According to ML-r2SCAN+rVV10, the orthorhombic MoSeTe (130) surface in Pnnm has a valence band maximum below the vacuum level of 5.1 eV.